Machine-learning estimates, not calculations

| Compound | Space group | Case | Theory | Migration barrier [eV] |
|---|---|---|---|---|
| SiC | F-43m | phosphorus migration by the interstitial mechanism, 3C, charge -1 | estimated HSE06 | 1.64 |